These calculated values have been blurred a little, so none is exact.

When a tetragonal AgGaSe2(101)/orthorhombic CaNb2O4(100) stack is treated with approximate r²SCAN+rVV10 with HSE06 band edges, the conduction-band edge of AgGaSe2 above that of CaNb2O4 is about -1.61 eV.
In the case of a cubic ZnGa2O4(100)/cubic PbS(100) stack, the conduction-band edge of ZnGa2O4 above that of PbS from approximate r²SCAN+rVV10 with HSE06 band edges is about 1.03 eV.
Checked the approximate r²SCAN+rVV10 with HSE06 band edges conduction-band edge of Si3Ge above that of RuTe2 for a tetragonal Si3Ge(112) [diamond structure (110)]/cubic RuTe2(110) stack and got about 0.9 eV.
With the approximate r²SCAN+rVV10 with HSE06 band edges functional, the conduction-band edge of WSe2 above that of LaYO3 for a hexagonal WSe2(0001)/orthorhombic LaYO3(100) stack works out to about -3.5 eV.
The approximate r²SCAN+rVV10 with HSE06 band edges prediction for the conduction-band edge of YOF above that of Si2N2O of a rhombohedral YOF(0001)/orthorhombic Si2N2O(010) stack is about -1.90 eV.
